{"compound": "silicon magnesium lanthanum oxynitride glass (Mg/(Si+Mg+La) = 0.21, La/(Si+Mg+La) = 0.14, N/(N+O) = 0.6)", "method": "ML-r2SCAN+rVV10", "remark": "a learned potential made the glass", "formation energy [eV atom⁻¹]": -2.0}
{"compound": "amorphous Si50Al29Zr21 oxynitride with 24% N", "method": "ML-r2SCAN+rVV10", "remark": "a learned potential made the glass", "formation energy [eV atom⁻¹]": -2.7}
{"compound": "Hf0.78Al0.18Zr0.04O1.91 glass", "method": "ML-r2SCAN+rVV10", "remark": "a learned potential made the glass", "formation energy [eV atom⁻¹]": -3.7}
{"compound": "Bi0.69Si0.31O1.66 glass", "method": "ML-r2SCAN+rVV10", "remark": "a learned potential made the glass", "formation energy [eV atom⁻¹]": -1.9}
{"compound": "Si0.8Ta0.14P0.06O2.1 glass", "method": "ML-r2SCAN+rVV10", "remark": "a learned potential made the glass", "formation energy [eV atom⁻¹]": -2.9}
{"compound": "amorphous Ni63Si31Na6 oxide", "method": "ML-r2SCAN+rVV10", "remark": "a learned potential made the glass", "formation energy [eV atom⁻¹]": -2.2}
{"compound": "amorphous As25Ga10Te56Se9", "method": "ML-r2SCAN+rVV10", "remark": "a learned potential made the glass", "formation energy [eV atom⁻¹]": 0.0}
{"compound": "W glass (2.249 g/cm3)", "method": "ML-r2SCAN+rVV10", "remark": "a learned potential made the glass", "formation energy [eV atom⁻¹]": 0.5}